Machine-learning estimates, not calculations

{"formula": "Nb2Se9(001) with a ScSb(100) overlayer", "xc": "ML-predicted r2SCAN+rVV10", "remark": "this method failed a lab check: work of separation", "interface separation energy [J m-2]": 0.6}
{"formula": "YF3(010) with a TmTl(100) overlayer", "xc": "ML-predicted r2SCAN+rVV10", "remark": "this method failed a lab check: work of separation", "interface separation energy [J m-2]": 1}
{"formula": "I-42m Ag2ZnSnS4(001) on C2/m As2Te3(001)", "xc": "ML-predicted r2SCAN+rVV10", "interface separation energy [J m-2]": 0.4}
{"formula": "Nb(110) on orthorhombic perovskite-type LaGaO3(120)", "xc": "ML-predicted r2SCAN+rVV10", "remark": "this method failed a lab check: a work of adhesion's change between two substrates", "work of interfacial separation per unit area [J m-2]": 2.3}
{"formula": "TiN(001) on TaC(001) (rock salt structure)", "xc": "ML-predicted r2SCAN+rVV10", "remark": "this method has passed no lab check, and failed one on pairs that react", "work of interfacial separation per unit area [J m-2]": 1.3}
{"formula": "Fm-3m Cu(100) on R-3m RbNdSe2(10-11)", "xc": "ML-predicted r2SCAN+rVV10", "remark": "this method failed a lab check: work of separation", "interface separation energy [J m-2]": 0.8}
{"formula": "PtF4(100) with a tetragonal MoO2(100) overlayer", "xc": "ML-predicted r2SCAN+rVV10", "remark": "this method failed a lab check: work of separation", "interface separation energy [J m-2]": 2}
{"formula": "R-3m RbLuSe2(0001) on I222 Ag2BaSnS4(010)", "xc": "ML-predicted r2SCAN+rVV10", "interface separation energy [J m-2]": 0.3}
{"formula": "LaRh2(110) with a SrNbO3(010) overlayer", "xc": "ML-predicted r2SCAN+rVV10", "interface separation energy [J m-2]": 2.4}
{"formula": "CoSi(110) with a Re(10-10) overlayer", "xc": "ML-predicted r2SCAN+rVV10", "interface separation energy [J m-2]": 4.2}
{"formula": "CaSe(100) with a Nb4N5(001) overlayer", "xc": "ML-predicted r2SCAN+rVV10", "remark": "this method failed a lab check: work of separation", "interface separation energy [J m-2]": 0.8}
{"formula": "trigonal La2O3(0001) with a Ba2PCl(0001) overlayer", "xc": "ML-predicted r2SCAN+rVV10", "interface separation energy [J m-2]": 0.4}
{"formula": "AlTaO4(010) with a ZnF2(100) overlayer", "xc": "ML-predicted r2SCAN+rVV10", "interface separation energy [J m-2]": 1.2}
{"formula": "Ti(10-10) with a NbSe2(0001) overlayer", "xc": "ML-predicted r2SCAN+rVV10", "interface separation energy [J m-2]": 2.9}
{"formula": "Li(110) on N-terminated δ-MoN-type MoN(11−20)", "xc": "ML-predicted r2SCAN+rVV10", "remark": "this method has passed no lab check, and failed one on pairs that react", "work of interfacial separation per unit area [J m-2]": 2.3}
{"formula": "Nb3Pt(110) with a LaNi2(110) overlayer", "xc": "ML-predicted r2SCAN+rVV10", "interface separation energy [J m-2]": 4.2}
{"formula": "MoB(001) with a NiSi(011) overlayer", "xc": "ML-predicted r2SCAN+rVV10", "interface separation energy [J m-2]": 3.3}
{"formula": "NaCl(100) with a SnSe(010) (Cmcm) overlayer", "xc": "ML-predicted r2SCAN+rVV10", "interface separation energy [J m-2]": 0.3}
{"formula": "P4/mbm YB4(001) on Pnma Sr3SiO(010)", "xc": "ML-predicted r2SCAN+rVV10", "remark": "this method failed a lab check: work of separation", "interface separation energy [J m-2]": 2.8}
{"formula": "Nd2S3(101) with a ZrRu(110) overlayer", "xc": "ML-predicted r2SCAN+rVV10", "remark": "this method failed a lab check: work of separation", "interface separation energy [J m-2]": 1.8}
{"formula": "SiC(110) (F-43m) with a Sr3BiN(110) overlayer", "xc": "ML-predicted r2SCAN+rVV10", "interface separation energy [J m-2]": 2}
{"formula": "R-3m Pt3Te4(0001) on I4/mmm Hf3Te2(001)", "xc": "ML-predicted r2SCAN+rVV10", "interface separation energy [J m-2]": 0.4}
{"formula": "BeTe(111)B with a CdCl2(0001) overlayer", "xc": "ML-predicted r2SCAN+rVV10", "interface separation energy [J m-2]": 0.2}
{"formula": "FeAs2(010) with a NbGa3(112) overlayer", "xc": "ML-predicted r2SCAN+rVV10", "remark": "this method failed a lab check: work of separation", "interface separation energy [J m-2]": 1.9}
{"formula": "Rb2SnCl6(110) with a Ni(110) overlayer", "xc": "ML-predicted r2SCAN+rVV10", "remark": "this method failed a lab check: work of separation", "interface separation energy [J m-2]": 1.3}
{"formula": "Pt(110) with a CoGe2(110) overlayer", "xc": "ML-predicted r2SCAN+rVV10", "interface separation energy [J m-2]": 4.1}
{"formula": "Pm-3m NdCd(110) on Pm-3m LaAlO3(110)", "xc": "ML-predicted r2SCAN+rVV10", "remark": "this method failed a lab check: work of separation", "interface separation energy [J m-2]": 1.9}
{"formula": "V2GaC(10-10) with a Ti2GaC(10-10) overlayer", "xc": "ML-predicted r2SCAN+rVV10", "interface separation energy [J m-2]": 4.8}
{"formula": "P63/mmc C(0001) on Pmmn TaNi3(001)", "xc": "ML-predicted r2SCAN+rVV10", "interface separation energy [J m-2]": 0.9}
{"formula": "AgLaOS(001) with a LaMg2(100) overlayer", "xc": "ML-predicted r2SCAN+rVV10", "remark": "this method failed a lab check: work of separation", "interface separation energy [J m-2]": 2.8}
{"formula": "Imm2 Cu2GeTe3(101) on P63/mmc Pm(0001)", "xc": "ML-predicted r2SCAN+rVV10", "interface separation energy [J m-2]": 2.3}
{"formula": "RuAl(100) with a 1T'-MoTe2(001) overlayer", "xc": "ML-predicted r2SCAN+rVV10", "interface separation energy [J m-2]": 2.3}